compound	space group	method	remark	result
amorphous As78Y15Ti7 oxide	-	ML-HSE06	a learned potential made the glass	estimated gap with tail states 4.47 eV
Ba2Y4CdO9	C2/c	ML-r²SCAN	without LO-TO splitting	highest zone-center phonon frequency 598 cm-1
glassy (ZnO)0.649(In2O3)0.209(Al2O3)0.142	-	ML-r²SCAN+rVV10	a learned potential made the glass	Young's modulus 103 GPa
CaZrO3/KTaO3 heterojunction, (001) orientation, at the in-plane lattice constant of Ba0.5Pb0.5SnO3	-	an ML model of a dielectric-dependent hybrid with spin–orbit coupling	this method failed a lab check	electron barrier from the first layer into the second -1.99 eV
Fm-3m Co2MnSn(110) contact to P4_2/mnm ZnF2(101)	-	ML-r²SCAN+rVV10 with HSE06 band edges	this method failed a lab check	electron barrier 1.72 eV
glassy (Ta2O5)0.55(La2O3)0.25(Sc2O3)0.2	-	ML-r²SCAN+rVV10	a learned potential made the glass	Young's modulus 97 GPa
glassy Ge8Si86Te6	-	ML-r²SCAN+D3	a learned potential made the glass	estimated gap without tail states 1.64 eV
SnGeBiAsSe5	P6_3/m	ML-r²SCAN+rVV10	-	estimated band gap 0.64 eV